Machine-learning estimates for known or invented materials (not simulated directly):

ML-r²SCAN+rVV10 run on orthorhombic NpPaOF8 in Immm, orthorhombic finished: electron effective mass mn* (density of states) = 28 mₑ